Estimated by a model fitted to DFT

[ML-estimated r2SCAN+rVV10] rock-salt NaI (100) grown on orthorhombic CaCl2 (100): ideal work of separation (W_sep) = 0.17 J m-2
[ML-estimated r2SCAN+rVV10] hexagonal Ru (10-10) grown on tetragonal MgAs4 (100) (remark: this method failed a lab check: work of separation): ideal work of separation (W_sep) = 2.9 J m-2
[ML-estimated r2SCAN+rVV10] hexagonal WC (11-20) grown on hexagonal Al5C3N (0001) (remark: this method failed a lab check: work of separation): ideal work of separation (W_sep) = 2.6 J m-2
[ML-estimated r2SCAN+rVV10] orthorhombic Ag3Sn (001) grown on TiSi2 (111) [Fddd]: ideal work of separation (W_sep) = 1.53 J m-2
[ML-estimated r2SCAN+rVV10] rhombohedral Sb (0001) grown on orthorhombic MoP2 (111): ideal work of separation (W_sep) = 0.83 J m-2
[ML-estimated r2SCAN+rVV10] chalcopyrite CuBS2 (110) grown on orthorhombic Au2O3 (110): ideal work of separation (W_sep) = 2.15 J m-2
[ML-estimated r2SCAN+rVV10] cubic TmAu (110) grown on rhombohedral KDyS2 (10-14) (remark: this method failed a lab check: work of separation): ideal work of separation (W_sep) = 1.25 J m-2
[ML-estimated r2SCAN+rVV10] hexagonal YB2 (10-11) grown on TiSi2 (021) [Cmcm]: ideal work of separation (W_sep) = 2.29 J m-2